# Estimates from a network trained on simulations for possibly hypothetical materials

Sr2Pt3AuSn4 (P-4m2) by ML-r2SCAN meta-GGA => K$_0$ 91 GPa
PuSn$_2$ (I4$_1$/amd, No. 141) by ML-r2SCAN meta-GGA => K$_0$ 57 GPa
CaPu$_4$In (F-43m, No. 216) by ML-r2SCAN meta-GGA => K$_0$ 37.3 GPa
Cr$_4$Si$_{12}$MoW (C222, No. 21) by ML-r2SCAN meta-GGA => K$_0$ 213 GPa
Ta$_4$NiSi (P4/mcc, No. 124) by ML-r2SCAN meta-GGA => K$_0$ 230 GPa
Ag$_{18}$Y$_5$PtSe$_{18}$ (P1, No. 1) by ML-r2SCAN+rVV10 => K$_0$ 57 GPa
CsRb$_2$Nb$_3$Te$_3$O$_{18}$ (C2/m, No. 12) by ML-r2SCAN+U => K$_0$ 100 GPa
Hf2AlGe3 (Amm2) by ML-r2SCAN meta-GGA => K$_0$ 122 GPa
Mg$_3$Au$_5$ (P4/mmm, No. 123) by ML-r2SCAN meta-GGA => K$_0$ 104 GPa
K$_3$NaGa$_4$O$_8$ (Pca2$_1$, No. 29) by ML-r2SCAN meta-GGA => K$_0$ 67 GPa
TcAu$_5$Bi$_3$Sb$_9$ (P-3, No. 147) by ML-r2SCAN meta-GGA => K$_0$ 78 GPa
BaSrHoTe3 (P-62m) by ML-r2SCAN+rVV10 => K$_0$ 42.5 GPa
La$_2$Zr$_3$CoN$_6$ (P6$_3$mc, No. 186) by ML-r2SCAN meta-GGA => K$_0$ 183 GPa
Fe$_6$In$_2$Al (Cm, No. 8) by ML-r2SCAN meta-GGA => K$_0$ 120 GPa
Fe$_3$CoGe$_2$Te$_{10}$ (Pbam, No. 55) by ML-r2SCAN+rVV10 => K$_0$ 32.5 GPa
CaMgSc$_3$Cu$_2$Ge$_5$ (P1, No. 1) by ML-r2SCAN meta-GGA => K$_0$ 84 GPa